Machine-learning estimates, not calculations

Compound; Theory; Remark; Result
film of tetragonal MnIr(110) on monoclinic V2O5(001); ML-estimated r2SCAN+rVV10; this method failed a lab check: work of separation; ideal work of separation (W_sep) 2.16 J m-2
film of bcc Cr(100) on PbFCl-type BaHCl(001); ML-estimated r2SCAN+rVV10; this method failed a lab check: work of separation; ideal work of separation (W_sep) 0.29 J m-2
C49-structured TiSi2(001)/CuZn(110) interface; ML-estimated r2SCAN+rVV10; this method has passed no lab check, and failed one on pairs that react; separation work 2.56 J m-2
film of cubic RbAu(110) on orthorhombic CaZrO3(100); ML-estimated r2SCAN+rVV10; -; ideal work of separation (W_sep) 0.92 J m-2
P63/mmc C(0001) on Fddd TiSi2(001); ML-estimated r2SCAN+rVV10; -; ideal work of separation (W_sep) 0.36 J m-2
film of hexagonal TaSi2(0001) on orthorhombic CaZrO3(010); ML-estimated r2SCAN+rVV10; this method failed a lab check: work of separation; ideal work of separation (W_sep) 1.81 J m-2
film of cubic Mo3Ge(110) on α-Ga(111); ML-estimated r2SCAN+rVV10; -; ideal work of separation (W_sep) 4.33 J m-2
film of TiSi2(010) [Fddd] on orthorhombic Rb2P3(111); ML-estimated r2SCAN+rVV10; this method failed a lab check: work of separation; ideal work of separation (W_sep) 1.12 J m-2